Approximate values from a learned model for materials that may not exist (not simulated directly)

[ML-r²SCAN+U] Mg2Ge3O8 (P63mc): heat of formation = -2.25 eV per atom
[ML-r2SCAN meta-GGA] Al2WO6 (P4_2/mnm, tetragonal), v_{O}^{×}, oxygen-rich environment: energy of formation = 5.42 eV
[ML-r²SCAN+rVV10 with HSE06 band edges] cubic tantalum nitride (100)/monoclinic arsenic telluride (001) (remark: this method failed a lab check): barrier height ΦBn = 0.17 eV
[ML-r²SCAN+rVV10] ordered Ba0.5Ca0.5Zn (R3m, rhombohedral): G-modulus = 7.9 GPa
[ML-r2SCAN meta-GGA] Pd2Pt3Zn (Fddd): heat of formation = -0.24 eV per atom
[ML-r2SCAN meta-GGA] PdCu7(111) slab (Fm-3m, cubic): specific surface energy = 1.54 J m-2
[ML-r²SCAN+U] Tl2Co3F8 (C2/m, monoclinic): electron effective mass m* = 1.05 mₑ
[ML-r2SCAN meta-GGA] Au3Sn2Si3P6(110) slab (I-43m, cubic): ionization potential (IP) = 5.12 eV
[ML-r²SCAN with hybrid band edges] Cu0.9Al0.1O1.05 on top of Si3Ge (remark: a learned potential made the glass; this method failed a lab check): conduction band offset (insulator minus the semiconductor) = 0.55 eV
[ML-r²SCAN+rVV10] vanadium (110) bonded to titanium monosilicide (001) (remark: this method failed a lab check): separation work = 4.10 J m-2
[ML-r2SCAN meta-GGA] Y4Al8CoIrRh4 (P-3, trigonal): free-carrier plasma frequency = 3.26 eV
[ML-r²SCAN with HSE06 band edges] Y2OS2 (P2_1/c, monoclinic), Ti_{Y}, at the allowed chemical potentials that minimize its formation energy (remark: further charges may be stable): formation energy for EF in the middle of the band gap = 0.98 eV